Estimates from a network trained on simulations for known or invented materials (not calculations):

With ML-GGA-PBEsol, we obtain for LaAsTe (101) (P4/nmm) a work function of 4.65 eV.

Calculations on pseudobrookite-type TiGa2O5 with ML-r²SCAN, quasi-harmonic to first order yield a mean linear thermal expansion at 300 K by r2SCAN of 7.8 10⁻⁶/K.